## ordered Ca2Sn0.25Ge0.75S4 (P21/m), evaluated at temperature T = 300 K
ML-r2SCAN+rVV10 results
lattice heat conductivity: 0.78 W/m·K

## Y2Be3Ga6Si3N14 (C2), evaluated at temperature T = 300 K
ML-DFT-r2SCAN results
lattice heat conductivity: 12.7 W/m·K

## MnGaNbO6 (P42nm), evaluated at temperature T = 300 K
ML-r2SCAN+U results
lattice heat conductivity: 8.7 W/m·K

## Ba3AlVS7 (P63), evaluated at temperature T = 300 K
ML-DFT-r2SCAN results
lattice heat conductivity: 1.17 W/m·K

## CsMgBO3 (Pmc21), evaluated at temperature T = 300 K
ML-DFT-r2SCAN results
lattice heat conductivity: 1.53 W/m·K

## In2CrO5 (C2/c), evaluated at temperature T = 300 K
ML-r2SCAN+U results
lattice heat conductivity: 5.5 W/m·K

## GdZrSi2O7 (C2), evaluated at temperature T = 300 K
ML-r2SCAN+U results
lattice heat conductivity: 6.0 W/m·K

## Na2AuSb (Cmcm), evaluated at temperature T = 300 K
ML-DFT-r2SCAN results
lattice heat conductivity: 0.93 W/m·K

## V3Zn3Sn4Mo3O21 (P-1), at 300 K
ML-r2SCAN+U results
lattice heat conductivity: 4.0 W/m·K

## Ca8Mn3AgBiTe12Se (P-1), evaluated at temperature T = 300 K
ML-r2SCAN+rVV10 results
lattice heat conductivity: 0.85 W/m·K

## NiSnTeO6 (P42nm), evaluated at temperature T = 300 K
ML-r2SCAN+U results
lattice heat conductivity: 22.8 W/m·K

## YTiSi2O7 (C2), at 300 K
ML-r2SCAN+U results
lattice heat conductivity: 7.5 W/m·K

## Ca3BiN (P63/mmc), evaluated at temperature T = 300 K
ML-r2SCAN+rVV10 results
lattice heat conductivity: 5.4 W/m·K

## Na10BeAl3As7 (R-3m), evaluated at temperature T = 300 K
ML-DFT-r2SCAN results
lattice heat conductivity: 1.12 W/m·K

## AuMnSbO6 (P312), evaluated at temperature T = 300 K
ML-r2SCAN+U results
lattice heat conductivity: 14.7 W/m·K

## Ag2MgIn2S5 (Cm), at 300 K
ML-DFT-r2SCAN results
lattice heat conductivity: 1.12 W/m·K

## Mg3ZrV2O9 (Pccm), evaluated at temperature T = 300 K
ML-r2SCAN+U results
lattice heat conductivity: 5.2 W/m·K

## Sr9ZrPo3S8 (I4/mmm), evaluated at temperature T = 300 K
ML-r2SCAN+rVV10 results
lattice heat conductivity: 2.75 W/m·K

## Ba4Pt3O18F8 (Pbcn), evaluated at temperature T = 300 K
ML-DFT-r2SCAN results
lattice heat conductivity: 1.03 W/m·K

## Zn6SbIO12 (R-3), evaluated at temperature T = 300 K
ML-r2SCAN+rVV10 results
lattice heat conductivity: 2.85 W/m·K

## Sr2Zn3CdPt3O12 (Pc), evaluated at temperature T = 300 K
ML-DFT-r2SCAN results
lattice heat conductivity: 2.56 W/m·K

## BiGaIrO6 (P-31c), at 300 K
ML-DFT-r2SCAN results
lattice heat conductivity: 3.07 W/m·K

## Li2PaGe4Se5O2 (P-1), at 300 K
ML-r2SCAN+rVV10 results
lattice heat conductivity: 1.31 W/m·K

## Sr2In2O5 (P21/c), evaluated at temperature T = 300 K
ML-DFT-r2SCAN results
lattice heat conductivity: 2.54 W/m·K